Estimated by a model fitted to DFT

Sr on Hf's site next to W on Hf's site in HfZrO4 (Pc) (an ordered alloy) was studied in ML-predicted DFT-HSE06 (remark: shallow levels aren't counted), where its transition level above valence band (0/-1) equals 3.45 eV.
The Mg(C)–K(i) complex in diamond (C) was studied in ML-predicted DFT-HSE06 (remark: shallow levels aren't counted), where its transition level above valence band (0/-1) equals 2.42 eV.
Within ML-estimated DFT-HSE06, a pair made of a carbon substitutional on nitrogen and a copper substitutional on boron in h-boron nitride (P6_3/mmc, no. 194) (remark: shallow levels aren't counted) is found to have a transition level above valence band (-2/-3) of 4.97 eV.
The Be(Si)–Ga(C) complex in 4H-SiC was studied in ML-DFT-HSE06 (remark: shallow levels aren't counted), where its transition level above valence band (-1/-2) equals 2.09 eV.
O on Hf's site next to W on Hf's site in HfO2 (Pca21) was studied in ML-DFT-HSE06 (remark: shallow levels aren't counted), where its transition level above valence band (-4/-5) equals 5.2 eV.
The C(O)–Ni(Al) complex in alpha-Al2O3 (R-3c) was studied in surrogate DFT-HSE06 (remark: shallow levels aren't counted), where its transition level above valence band (-2/-3) equals 5.5 eV.
The W(Hf)–V(Hf) complex in hafnon (HfSiO4) was studied in ML-estimated DFT-HSE06 (remark: shallow levels aren't counted), where its transition level above valence band (-4/-5) equals 6.85 eV.
Cd on Ga's site next to Se on N's site in wurtzite GaN (P63mc) was studied in ML-DFT-HSE06 (remark: shallow levels aren't counted), where its transition level above valence band (+1/0) equals 0.15 eV.
Within estimated DFT-HSE06, the V(O)–H(i) complex in alpha-quartz SiO2 (remark: shallow levels aren't counted) is found to have a transition level above valence band (+3/+1) of 1.3 eV.
Within estimated DFT-HSE06, the B(Si)–Y(Si) complex in beta-Si3N4 (P6_3/m) (remark: shallow levels aren't counted) is found to have a transition level above valence band (0/-1) of 1.12 eV.
The Nb(Zn)–F(i) complex in wurtzite ZnO (P6_3mc) was studied in ML-estimated DFT-HSE06 (remark: shallow levels aren't counted), where its transition level above valence band (+2/+1) equals 1.87 eV.
Within ML-predicted DFT-HSE06, the Re(Mg)–Ni(i) complex in B1 MgO (remark: shallow levels aren't counted) is found to have a transition level above valence band (+1/0) of 4.75 eV.